Zr2Mo3Si4 in No. 14 by ML-r²SCAN → estimated band gap 0.00 eV
Ba8Cu3Ru in No. 166 by ML-r2SCAN+rVV10 → estimated band gap 0.00 eV